ML-r²SCAN predicts that a LiCaYS₃(010) slab in C2/m (from the bulk band edges) has a VBM depth below vacuum of 5.23 eV. ML-HSE06 gives a TiSi₃O₈(010) slab in Immm (from the bulk band edges) a VBM depth below vacuum of 9.10 eV. ML-r2SCAN+rVV10 gives the (001) surface of Sr3GaP3 in Cmce (from the bulk band edges) a VBM depth below vacuum of 3.42 eV. ML-r2SCAN+rVV10 gives an Al₂BiGa(101) slab in I-42d (from the bulk band edges) a VBM depth below vacuum of 4.59 eV. ML-HSE06 gives a HfB₂O₅(010) slab in Pbcn (from the bulk band edges) a VBM depth below vacuum of 9.20 eV. ML-HSE06 predicts that a Si₂₉Te(120) slab in I-4 (from the bulk band edges) has a VBM depth below vacuum of 5.13 eV. ML-r²SCAN predicts that a LiYMg₂S₄(101) slab in P2/m (from the bulk band edges) has a VBM depth below vacuum of 5.54 eV. ML-HSE06 predicts that a strontium disulfate(01-1) slab in P-1 (from the bulk band edges) has a VBM depth below vacuum of 9.60 eV.